amorphous Fe55B26Nb19 was studied in ML-r²SCAN (remark: a learned potential made the glass; the modulus is about 15% above a fully relaxed glass's), where its elastic modulus (E) equals 182 GPa.